Learned estimates of DFT results for real and hypothetical materials:

h-BN monolayer in contact with IrTe2 / ML-r²SCAN+rVV10 with HSE06 band edges (remark: this method failed a lab check) / electron barrier: 3.79 eV
cubic SrF2 (111) on tetragonal BaWO4 (001) / ML-r²SCAN+rVV10 (remark: this method failed a lab check) / work of separation: 0.69 J/m²
Ir3 Se2 Te4 (C2/m) / ML-r2SCAN meta-GGA / plasma frequency: 1.82 eV
Ag9 Hf6 Ir2 Zr3 (R32) / ML-r2SCAN meta-GGA / plasma frequency: 2.48 eV
Co3 Ga4 Ir2 Zn2 (P-3m1) / ML-r2SCAN meta-GGA / plasma frequency: 3.72 eV
SrTiO3 (C2/c) / ML-HSE06 hybrid DFT / electronic permittivity: 3.26
fcc Pd (111) on hexagonal Ru (0001) / ML-r²SCAN+rVV10 (remark: this method failed a lab check) / work of separation: 4.83 J/m²
Al2 Mg3 N4 (C2/c), hydrogen interstitial / an ML model of the study of a defect (r²SCAN, against HSE06's band edges) (remark: further charges may be stable) / defect's formation energy in mid-gap, under the growth that favours it: 1.10 eV
Sb2Te3 monolayer in contact with CoSi2 (110) / ML-r²SCAN+rVV10 with HSE06 band edges (remark: this method failed a lab check) / electron barrier: -0.12 eV
interface of Zn0.1875Cd0.8125S0.9375Se0.0625 with In0.6875Ga0.3125As grown on InP(001) / ML-HSE06 + SOC (remark: this method failed a lab check) / hole barrier from the first layer into the second: -1.30 eV
a-Ti0.6Hf0.4O2–GaAs interface / ML-r²SCAN with hybrid band edges (remark: a learned potential made the glass; this method failed a lab check) / electron barrier: 0.94 eV
cubic TaC (100) on orthorhombic Ir2Si (001) / ML-r²SCAN+rVV10 (remark: this method failed a lab check) / work of separation: 2.90 J/m²